orthorhombic Ag$_4$Zn [Immm] | ML-r²SCAN | interband imaginary permittivity ε″ at 1 eV 11.2
monoclinic Bi$_4$CaPd$_4$Y [P2$_1$/m] | ML-r²SCAN | D(E$_F$) 0.415 per eV per atom
Fm-3m TiN(100) on P63/mmc Zr2N2S(0001) | ML-r²SCAN+rVV10 | interfacial dipole shift -1.41 eV
monoclinic F$_7$TiY [P2$_1$/c] | ML-r²SCAN shifted to the HSE06 gap | direct optical absorption onset E$_{onset}$ at 1 μm⁻¹ 6.67 eV
CaNi7O12 [Im-3] | ML-r²SCAN | largest atom-resolved magnetic moment 1.01 Bohr magnetons
orthorhombic B$_8$NP$_7$ [Pca2$_1$] | ML-r²SCAN | θ$_D$ (from mean phonon frequency) 1089 K
MgCd4Se5 [I-4] | ML-r²SCAN+rVV10 and r²SCAN | maximum longitudinal piezoelectric strain constant 6.1 pC/N
rhombohedral AlB$_2$O$_6$Sc [R$\bar{3}$] | ML-r²SCAN | in-plane electron effective mass m*$_{ab}$ 3.2 m_0